Predictions of a model fitted to DFT for materials that may not exist.

ML-r2SCAN run on hexagonal LaNb3S6 (space group No. 182) finished: pressure derivative of the band gap = 8 meV/GPa
ML-r2SCAN run on hexagonal K4Rb2Si3Ag6S12 (space group No. 176) finished: pressure derivative of the band gap = 42 meV/GPa
ML-r2SCAN+U run on SrNiSb2O8 (space group C2/m) finished: pressure derivative of the band gap = 12 meV/GPa
ML-r2SCAN+U run on orthorhombic K2HfO4 (space group No. 62) finished: pressure derivative of the band gap = 43 meV/GPa
ML-r2SCAN+rVV10 run on monoclinic C12H16Cl2N2Na2O7S2 (space group No. 5) finished: pressure derivative of the band gap = -42 meV/GPa
ML-r2SCAN+rVV10 run on orthorhombic ordered In0.5Al0.5PSe4 (space group No. 16) finished: pressure derivative of the band gap = -14 meV/GPa
ML-r2SCAN run on Ba2ScF7 (space group P63mc) finished: pressure derivative of the band gap = 21 meV/GPa
ML-r2SCAN+U run on tetragonal Mg10VGaFeIrO17 (space group No. 102) finished: pressure derivative of the band gap = -2 meV/GPa
ML-r2SCAN run on tetragonal ThFeSbN (space group No. 129) finished: pressure derivative of the band gap = -25 meV/GPa
ML-r2SCAN+rVV10 run on rhombohedral ordered Cs1.2Rb0.8NaNbS4 (space group No. 146) finished: pressure derivative of the band gap = -21 meV/GPa
ML-r2SCAN run on tetragonal MgAu2S4 (space group No. 88) finished: pressure derivative of the band gap = 10 meV/GPa
ML-r2SCAN+U run on monoclinic NiZnMn3O8 (space group No. 8) finished: pressure derivative of the band gap = 4 meV/GPa
ML-r2SCAN+U run on monoclinic Li2CrCl4 (space group No. 12) finished: pressure derivative of the band gap = -75 meV/GPa
ML-r2SCAN run on monoclinic Cs6Hf2O7 (space group No. 14) finished: pressure derivative of the band gap = 133 meV/GPa
ML-r2SCAN run on orthorhombic ZnGaAs3 (space group No. 34) finished: pressure derivative of the band gap = 40 meV/GPa
ML-r2SCAN+U run on triclinic MgVF6 (space group No. 2) finished: pressure derivative of the band gap = 1 meV/GPa